Estimates, from a fitted model

Table. ML-estimated band gap [eV].
Ru2Gd3O9 | 0.84
CeNa2TeO6 | 2.81
As1.9P0.1O5 | 4.03
PbIn2MnSe5 | 1.38
SeICl | 1.89
Cd0.55Al0.45Sb0.6Te0.4 | 1.60
BiCd2PO6 | 3.34
CuCdSeF | 1.85
BiGeBS4 | 1.95
Te2AgIn3P2 | 0.73
Cu0.049Li0.001HfSe2 | 1.16
Tl2FeS4 | 1.12
Nd2Ge0.01Ti1.99O7 | 3.51
CsSn0.98Si0.02Se3 [P-1] | 1.83
Sm3GeClS6 | 2.66
MgS2 | 3.41
BaGeTiO5 | 3.42
Al3Sm5Te13 | 0.89
Al1.7Ga0.3O3 | 7.98
FeKSSeO6 | 3.19
SnBi2Na2S6 | 1.35
SnBa4As4 | 0.69
ScAgTe1.8Se0.2 [R-3m, #166] | 0.67
KCr(ClO3)4 | 3.22
KSe | 1.70
MnNb6Ca6C2O27 | 3.03
EuZn2P0.05Sb1.95 | 0.45
Mn2Co3O7 | 1.32
NdNaP2Se6 | 1.98
Bi1.97Ca0.03Se3 | 0.37
Fe0.98Te0.6Se0.4 | 0.49
Y5Zn1.266Co5.064S7O4 | 1.07